Cd3PbBr4F4 in P4mm by ML-r2SCAN+rVV10 => predicted least direct gap with spin-orbit coupling 3.32 eV
monoclinic Ca2MgB12O21 in No. 6 by ML-DFT (r2SCAN) => predicted least direct gap with spin-orbit coupling 6.22 eV
monoclinic InGa3Sn3S12 in No. 4 by ML-DFT (r2SCAN) => predicted least direct gap with spin-orbit coupling 1.95 eV
triclinic Ge11H14HgCl4NOSe in No. 2 by ML-hybrid DFT (HSE06) => predicted least direct gap with spin-orbit coupling 2.56 eV